# Surrogate-model predictions for known or invented materials

C6H14ClNO in P21 by ML-r2SCAN+rVV10 → average electron effective mass 2.32 m0